Machine-learning estimates, not calculations

Ni on Hf's site next to interstitial O in HfO2 [Pca21] was studied in surrogate HSE06 hybrid DFT, where its Eb for Ni_Hf⁻³ + Oᵢ⁻² → (Ni_Hf–Oᵢ)⁻⁵ (isolated defects minus complex) equals -0.11 eV.
A pair made of an interstitial C atom and a Hf dopant on a Ga site (Cᵢ–Hf_Ga) in wurtzite GaN was studied in ML-estimated HSE06 hybrid DFT, where its Eb for Hf_Ga⁺¹ + Cᵢ⁻¹ → (Hf_Ga–Cᵢ)⁰ (isolated defects minus complex) equals 1.23 eV.
Within ML-estimated HSE06 hybrid DFT, a pair made of an interstitial C atom and an As dopant on a N site (Cᵢ–As_N) in wurtzite AlN is found to have an Eb for EF at the CBM (isolated defects minus complex) of 0.49 eV.
A pair made of a Zn dopant on a Ga site and a Se dopant on an O site (ZnGa–SeO) in monoclinic Ga₂O₃ was studied in ML-predicted HSE06 hybrid DFT, where its Eb for neutral defects (isolated defects minus complex) equals 1.07 eV.
Within ML-HSE06 hybrid DFT, a pair made of a S dopant on an O site and a Ge dopant on a Ti site (SO–GeTi) in anatase (TiO₂) is found to have an Eb for Ge_Ti⁰ + S_O⁺⁴ → (Ge_Ti–S_O)⁺⁴ (isolated defects minus complex) of 0.48 eV.
A pair made of a substitutional Ni dopant and a substitutional Ba dopant (NiGe–BaGe) in diamond-cubic Ge [Fd3̄m, No. 227] was studied in ML-predicted HSE06 hybrid DFT, where its Eb for neutral defects (isolated defects minus complex) equals 1.63 eV.
Cl on C's site next to S on C's site in 3C-SiC [F-43m] was studied in ML-estimated HSE06 hybrid DFT, where its Eb for Cl_C⁺³ + S_C⁺² → (Cl_C–S_C)⁺⁵ (isolated defects minus complex) equals -2.46 eV.
Within ML-predicted HSE06 hybrid DFT, Fe on Mg's site next to a vacancy of O in MgO [Fm-3m] is found to have an Eb for Fe_Mg⁰ + V_O⁰ → (Fe_Mg–V_O)⁰ (isolated defects minus complex) of 0.58 eV.
A pair made of a Sc dopant on an Al site and a F dopant on an O site (ScAl–FO) in α-Al₂O₃ [R3̄c, No. 167] was studied in ML-predicted HSE06 hybrid DFT, where its Eb for F_O⁻¹ + Sc_Al⁰ → (F_O–Sc_Al)⁻¹ (isolated defects minus complex) equals 1.28 eV.
A pair made of an interstitial Mn atom and a substitutional Al dopant (Mnᵢ–Al_Si) in diamond cubic Si [Fd3̄m, No. 227] was studied in ML-estimated HSE06 hybrid DFT, where its Eb for EF at the VBM (isolated defects minus complex) equals 1.2 eV.
A pair made of a La dopant on a Ge site and an In dopant on a Ge site (LaGe–InGe) in rutile GeO₂ was studied in surrogate HSE06 hybrid DFT, where its Eb for neutral defects (isolated defects minus complex) equals 0.83 eV.
Within ML-HSE06 hybrid DFT, a pair made of an interstitial O atom and an As dopant on a Si site (Oᵢ–As_Si) in beta-Si₃N₄ is found to have an Eb for As_Si⁺¹ + Oᵢ⁻¹ → (As_Si–Oᵢ)⁰ (isolated defects minus complex) of 0.94 eV.